Neither calculated nor measured, every value below is a machine-learned model's estimate of what the named method would find. Some random noise has been added.

Estimated HSE06 | Mn on the Ga sublattice as a nearest neighbour of substitutional H on the N site in wurtzite GaN | complex binding energy (sum of the two neutral formation energies minus that of the neutral pair) | 0.9 eV
Going by estimated HSE06, the binding energy for As substituting for O directly beside substitutional Ga on the Y site in bixbyite Y2O3 (remark: all defects neutral) should be 1.6 eV.
At the estimated HSE06 level, the binding energy (separated minus paired, all defects neutral) for one As atom in place of a host Se atom with the Cr adatom as its nearest neighbour in monolayer MoSe2 is 1.3 eV.
According to estimated HSE06, the defect binding energy (pair and separate parts all uncharged, positive means bound) for the first-neighbour pair formed by C at an interstitial site and Mo at an interstitial site in bulk hexagonal BN equals 4.49 eV.
The association energy (energy released on pairing, with all species neutral) that estimated HSE06 assigns to Mo at a site normally held by Zn directly beside one Si atom in place of a host Zn atom in zinc-blende ZnS is 0.7 eV.
This section concerns an interstitial Mn atom with an extra Fe atom between lattice sites as its nearest neighbour in zinc-blende GaAs (remark: all defects neutral), whose defect-pair binding energy in estimated HSE06 is about 2.14 eV.
Applied to a complex of an interstitial Co atom and Sc occupying one Al site at nearest-neighbour separation in zinc-blende AlAs (remark: all defects neutral), estimated HSE06 gives the defect-defect binding energy as about 0.6 eV.
The estimated HSE06 result for the neutral-state binding energy of the nearest-neighbour configuration of interstitial Mo and a vacancy on the Ga sublattice in GaSb (F-43m) is 2.15 eV.
The entry for a single La atom replacing In with one Cl atom in an interstitial position as its nearest neighbour in InGaAs2 (remark: all defects neutral) records the estimated HSE06 binding energy as 1.0 eV.
In the case of a defect pair in Y2O3 with the Sc interstitial next to substitutional Co on the Y site, the pair stabilization energy (energy saved by combining two neutral defects into a neutral complex) from estimated HSE06 is 4.9 eV.
The estimated HSE06 result for the defect-pair binding energy of a pair of adjacent defects in β-Si3N4 comprising substitutional B on the Si site and Zn occupying one Si site (remark: all defects neutral) is 1.1 eV.
